Rough figures, taken from calculations and perturbed at random.

Here the ideal work of separation with unrelaxed surfaces for a film of largely disordered Y₃Mg on ZrO₂ (remark: a learned potential made the glass) is given by approximate r2SCAN as about 4.8 J m-2.
Using approximate r2SCAN, we find that the ideal work of separation with unrelaxed surfaces for largely disordered CuNb on amorphous HfO2 with 2 O/nm² between them (remark: a learned potential made the glass) is 2.9 J m-2.
Within the approximate r2SCAN+rVV10 approximation, the work of separation without relaxation for single-layer SnSe/AuIn₂(111) takes the value 0.81 J m-2.
Approximate r2SCAN ideal work of separation with unrelaxed surfaces for a film of largely disordered Ca on HfSiO₄, interfacial oxygen 2 nm⁻² (remark: a learned potential made the glass): 3.11 J m-2.
Modelling single-layer HfSe₂/Pd(110) with approximate r2SCAN+rVV10, one finds that the work of separation without relaxation is 1.22 J m-2.
Approximate r2SCAN ideal work of separation with unrelaxed surfaces for Nb3Co on amorphous HfO2 (remark: a learned potential made the glass): about 3.25 J m-2.
Density functional theory with approximate r2SCAN puts the ideal work of separation with unrelaxed surfaces for a film of ZrSi₃ on Al₂O₃ (remark: a learned potential made the glass) at about 1.31 J m-2.
The ideal work of separation with unrelaxed surfaces that approximate r2SCAN assigns to crystalline WZrC2 on amorphous HfO2 with 2 O/nm² between them (remark: a learned potential made the glass) is about 3.64 J m-2.
For reference, the approximate r2SCAN+rVV10 work of separation without relaxation for single-layer phosphorene/Ir(100) (remark: the sheet didn't stay whole) is 5.79 J m-2.
Estimated ideal work of separation with unrelaxed surfaces for a film of HfTi on HfO₂ (remark: a learned potential made the glass) (approximate r2SCAN): about 3.86 J m-2.
Here the work of separation without relaxation for single-layer MoSSe (Se side down)/Al(100) is given by approximate r2SCAN+rVV10 as 0.73 J m-2.
The approximate r2SCAN+rVV10 result for the work of separation without relaxation of single-layer SnO/Bi(0001) is about 0.06 J m-2.
